Neither calculated nor measured, every value below is a machine-learned model's estimate of what the named method would find. Some random noise has been added.

Next is the 1NN complex of one F atom in an interstitial position with a single Sr atom replacing Ge in Ge (Fd-3m), where estimated HSE06 puts the binding energy (separated minus paired, all defects neutral) at about 1.7 eV.
Applied to the first-neighbour pair formed by the Ge-on-Si substitution and Te occupying one Si site in silicon, estimated HSE06 gives the complex binding energy (sum of the two neutral formation energies minus that of the neutral pair) as 0.7 eV.
According to estimated HSE06, the complex binding energy (sum of the two neutral formation energies minus that of the neutral pair) for the first-neighbour pair formed by substitutional As on the Si site and one Fe atom in place of a host Si atom in silicon equals 1.54 eV.
The value we adopt for the estimated HSE06 binding energy (drop in energy from two distant neutral defects to one neutral pair) of a substitutional Mg atom immediately neighbouring interstitial Ag in silicon is 2.2 eV.
The estimated HSE06 prediction for the pair dissociation energy (energy needed to split the neutral pair into isolated neutral defects) of a complex of the P-on-Si substitution and the C_i defect at nearest-neighbour separation in SiGe (F-43m) is 1.1 eV.
For the incremental interstitial binding energy for one Ta atom in an interstitial position bound to a dopant-vacancy complex of composition N2V in silicon (remark: all defects neutral), the estimated HSE06 value is 2.52 eV.
The entry for the defect in germanium made by adding a single Zn interstitial to a complex of one vacancy and three Ga on adjoining lattice sites records the estimated HSE06 attachment energy (one extra neutral interstitial joining a neutral cluster, positive if bound) as 4.0 eV.
For a single N atom replacing Si and Cd occupying one Si site in adjacent positions in the silicon lattice, estimated HSE06 gives the pair binding energy (energy of the isolated neutral defects minus that of the neutral pair) as about 2.4 eV.
[estimated HSE06] The defect-pair binding energy (all species neutral, positive for attraction) for the Au_Si substitutional defect in the first coordination shell of one Zr atom in place of a host Si atom in SiGe, ordered as zinc blende (the real alloy is random) is about 0.58 eV.
Checked the estimated HSE06 neutral complex binding energy for the 1NN complex of one Pd atom in place of a host Ge atom with one Na atom in place of a host Ge atom in Ge (Fd-3m) and got 1.7 eV.
Turning to Ca on the Ge sublattice and the S_i defect side by side in Ge, the estimated HSE06 binding energy (energy released when two neutral defects form a neutral pair) amounts to 1.9 eV.
Within estimated HSE06, the binding energy for one Pt atom in place of a host Si atom and substitutional Mn in adjacent positions in the Si lattice (remark: all defects neutral) comes to 0.9 eV.
Turning to the nearest-neighbour pair of the Fe interstitial and the Fe_i defect in silicon, the estimated HSE06 defect binding energy (pair and separate parts all uncharged, positive means bound) amounts to 1.3 eV.
The binding energy (cost of moving the two defects far apart, all species neutral) for the nearest-neighbour pair of Co substituting for Ge and a single Ca atom replacing Ge in Ge (Fd-3m), according to estimated HSE06, is 1.54 eV.
